Estimates, from a fitted model

For each compound: ML-estimated heat of formation [eV/at.]; ML-estimated average volume per atom [Å³]
UNi₅, -0.25 13.20
IrNpO₄, -2.24 12.15
ZrThS₄, -2.01 22.1
TiThO₄, -3.74 13.19
PaO₄, -3.06 13.64
Pr₄Pa, -0.05 32.8
PoH₂, 0.11 20.9
Pt₃Th, -1.05 18.37